Crystal; Symmetry; Case; Theory; Surface energy [J/m2]
InO₆RbSn₂; Cc, No. 9; (111̄) surface plane; ML-DFT (r2SCAN); 0.83
Cl₃O₁₂Sm; P6₃/m, No. 176; (101̄0) surface plane; ML-DFT (r2SCAN); 0.18
Bi₂LaNa; P4/nmm, No. 129; (112) surface plane; ML-r2SCAN+rVV10; 0.70
InKMg₂Se₄; Pmn2₁, No. 31; (010) surface plane; ML-r2SCAN+rVV10; 0.35
Mn5GaAgPd7; P4/mmm; (102) surface; ML-DFT (r2SCAN); 1.58
FeHf; Cmcm, No. 63; (110) surface plane; ML-DFT (r2SCAN); 2.06
BaLiSb₂; P4/nmm, No. 129; (201) surface plane; ML-r2SCAN+rVV10; 0.59
AuIO₄; I4₁/a, No. 88; (001) surface plane; ML-DFT (r2SCAN); 0.23